PtIn2 on InGaAs2(001)
functional: ML-DFT (r2SCAN)
interface energy: 0.94 J/m²

Cs₂AgLuF₆ (Fm3̄m), point defect V_F
functional: ML-r²SCAN+rVV10 with HSE06 band edges
remark: further charges may be stable
transition level above valence band (+1/0): 3.66 eV

TaRhGeSi₃(101) slab (P4mm)
functional: ML-DFT (r2SCAN)
surface energy: 1.61 J/m2

Al₂SiPo(110) slab (I4̄2d)
functional: ML-r²SCAN+rVV10
ionization energy: 4.92 eV

kappa-phase Hf₉Mo₄B
functional: ML-r²SCAN+rVV10
predicted band gap: 0.00 eV

Sr₅Ir₂O₉(011̄5) slab (R3̄c)
functional: an ML model of the study of adsorption in HSE06 (starting from r²SCAN's structures)
adsorption energy of H by HSE06: -1.26 eV

Tl2Ge6Se7S (Pc)
functional: ML-DD-r²SCANH with spin-orbit coupling
predicted band gap: 1.77 eV

NdYI₃ (C2/m)
functional: ML-hybrid DFT (HSE06)
electronic permittivity: 7.94